Al<sub>0.8125</sub>Ga<sub>0.1875</sub>P/aluminum phosphide, pseudomorphic on GaAs(001) by ML-HSE06 with spin–orbit coupling (remark: this method failed a lab check) → electron barrier from the first layer into the second -0.09 eV